Estimated by a model fitted to DFT

compound & functional & remark & work of separation [J/m^2] \\
\hline
P42/mnm MoO2(101) on P-3m1 ZrS2(0001) & ML-estimated r2SCAN+rVV10 & this method failed a lab check: work of separation & 0.61 \\
Na$_2$O(110)–Sc(0001) interface & ML-estimated r2SCAN+rVV10 & this method failed a lab check: a work of adhesion's change between two substrates & 2.11 \\
R-3c Ti2O3(0001) on P63/mmc AgCoO2(0001) & ML-estimated r2SCAN+rVV10 & this method failed a lab check: work of separation & 1.87 \\
bcc Li(110) with a rhombohedral Zr$_3$O(10$\bar{1}$1) overlayer & ML-estimated r2SCAN+rVV10 & - & 1.79 \\